{"formula": "cubic Sc3InN4", "sg": "P-43m", "case": "antisite N on the Sc sublattice", "xc": "ML-HSE", "remark": "further charges may be stable", "E(1+/0) - E_VBM [eV]": 1.72}
{"formula": "monoclinic Cd5Sb4As6O30", "sg": "C2/m", "xc": "ML-r2SCAN+D4", "estimated energy band gap [eV]": 2.07}
{"formula": "orthorhombic Sc14MnAl2Co21", "sg": "Immm", "case": "neutral missing Sc atom, Sc-rich", "xc": "ML-r²SCAN", "energy of formation [eV]": 2.58}
{"formula": "cubic TiTaC", "sg": "F-43m", "xc": "ML-r²SCAN", "electron-phonon resistivity at 300 K [μΩ-cm]": 24.4}
{"formula": "InP(110)/ZrCu5 interface", "xc": "ML-r²SCAN", "areal energy density of the interface [J m⁻²]": 0.37}
{"formula": "orthorhombic TiP4O12(100) surface", "sg": "Pbcn", "case": "from the bulk band edges", "xc": "ML-r²SCAN", "E_vac − E_VBM [eV]": 9.72}
{"formula": "Ba3Ir4Mg4", "sg": "I-43m", "xc": "ML-r²SCAN", "K_0 [GPa]": 68}
{"formula": "SiC(110) (F-43m) on ZnPdF6(0001)", "xc": "ML-r2SCAN+rVV10", "remark": "this method failed a lab check", "ideal work of separation [J m⁻²]": 4.12}
{"formula": "MgZnGe2O6", "sg": "P-42m", "xc": "ML-r²SCAN", "electronic contribution to the dielectric constant": 3.25}
{"formula": "SrMoO4(001) deposited on YNbO4(010)", "xc": "ML-r2SCAN+rVV10 with HSE06 band edges", "E_v(SrMoO4) - E_v(YNbO4) [eV]": -0.26}
{"formula": "film of a-PrO1.09N0.27 on monolayer MoSe2", "xc": "ML-r2SCAN with hybrid band edges", "remark": "a learned potential made the glass; this method failed a lab check; 4f levels left out", "conduction band offset (Pr1O1.09N0.27 relative to MoSe2) [eV]": 2.30}
{"formula": "Sc2MgHf", "sg": "Pmmn", "case": "(010) surface", "xc": "ML-r²SCAN", "work function [eV]": 3.53}